Approximate values from a learned model for materials that may not exist (not simulated directly):

ML-r²SCAN+rVV10 run on Li6IBr5 (C2/m) finished: atomization energy per atom with SOC = 3.1 eV per atom
ML-r²SCAN+rVV10 run on Li3Tl4Cd6IBr18 (C2/c) finished: atomization energy per atom with SOC = 2.5 eV per atom
ML-r2SCAN meta-GGA run on CaInCu8PdRh (C2/m) finished: atomization energy per atom with SOC = 3.9 eV per atom
ML-r²SCAN+rVV10 run on BaCuGe2 (P4/nmm) finished: atomization energy per atom with SOC = 4.0 eV per atom
ML-r2SCAN meta-GGA run on Rh3PdBi4 (P2/m) finished: atomization energy per atom with SOC = 3.5 eV per atom
ML-r²SCAN+rVV10 run on SnMo2O7 (P21/c) finished: atomization energy per atom with SOC = 5.5 eV per atom
ML-r²SCAN+rVV10 run on Cs3BiI3Br3 (Cm) finished: atomization energy per atom with SOC = 2.6 eV per atom
ML-r2SCAN meta-GGA run on NaYbS2 (R-3m) finished: atomization energy per atom with SOC = 4.2 eV per atom
ML-r2SCAN meta-GGA run on ordered CaAu2Si1.5Sn0.5 (P-4m2) finished: atomization energy per atom with SOC = 4.0 eV per atom
ML-r2SCAN meta-GGA run on Zn3AsGa4 (R3) finished: atomization energy per atom with SOC = 2.3 eV per atom
ML-r2SCAN meta-GGA run on Sr2SnO4 (Pccn) finished: atomization energy per atom with SOC = 5.2 eV per atom
ML-r2SCAN meta-GGA run on Ca2VPt3 (P63/mmc) finished: atomization energy per atom with SOC = 4.9 eV per atom
ML-r²SCAN+rVV10 run on ordered MgIn0.5Ga0.5I3 (Cmmm) finished: atomization energy per atom with SOC = 2.5 eV per atom
ML-r2SCAN meta-GGA run on LaGaIrO6 (P-31c) finished: atomization energy per atom with SOC = 5.3 eV per atom
ML-r2SCAN meta-GGA run on Hf2ZrPd4Sb4 (Pm) finished: atomization energy per atom with SOC = 4.7 eV per atom
ML-r2SCAN meta-GGA run on Ag6B10IrPd26 (C2/m) finished: atomization energy per atom with SOC = 4.7 eV per atom
ML-r2SCAN meta-GGA run on In5Ni2Sn (P212121) finished: atomization energy per atom with SOC = 3.0 eV per atom
ML-r2SCAN meta-GGA run on CaRhTeO6 (P-31c) finished: atomization energy per atom with SOC = 4.5 eV per atom
ML-r2SCAN meta-GGA run on NaBaY(BO3)2 (P2) finished: atomization energy per atom with SOC = 6.4 eV per atom
ML-r²SCAN+rVV10 run on LaSn2Bi2 (P-6m2) finished: atomization energy per atom with SOC = 3.3 eV per atom
ML-r2SCAN meta-GGA run on Pt5MnGa (P4/mmm) finished: atomization energy per atom with SOC = 5.0 eV per atom
ML-r2SCAN meta-GGA run on Zr4SnB2N2 (P3m1) finished: atomization energy per atom with SOC = 6.6 eV per atom
ML-r²SCAN+rVV10 run on Te8Ir2Pd3Rh (R-3m) finished: atomization energy per atom with SOC = 3.9 eV per atom
ML-r2SCAN meta-GGA run on HfCo2RuB (P4/mmm) finished: atomization energy per atom with SOC = 5.9 eV per atom
ML-r2SCAN meta-GGA run on KBaGe5Ir3Pd6 (Imm2) finished: atomization energy per atom with SOC = 4.6 eV per atom
ML-r2SCAN meta-GGA run on Rb2BaMo2O8 (R-3m) finished: atomization energy per atom with SOC = 5.4 eV per atom
ML-r2SCAN meta-GGA run on Ba2CuTaS5 (Cmc21) finished: atomization energy per atom with SOC = 5.0 eV per atom
ML-r2SCAN meta-GGA run on Mn2AuZn3 (P4/mmm) finished: atomization energy per atom with SOC = 2.6 eV per atom
ML-r²SCAN+rVV10 run on K2Na2Hg3Br5Cl5 (I4/mmm) finished: atomization energy per atom with SOC = 2.5 eV per atom
ML-r²SCAN+rVV10 run on KTl2TcCl8 (P2/m) finished: atomization energy per atom with SOC = 3.0 eV per atom
ML-r2SCAN meta-GGA run on ordered Ti4In0.5Ga0.5Au2N2 (C2) finished: atomization energy per atom with SOC = 5.3 eV per atom
ML-r2SCAN meta-GGA run on Sc3MnCo2 (Pmma) finished: atomization energy per atom with SOC = 4.3 eV per atom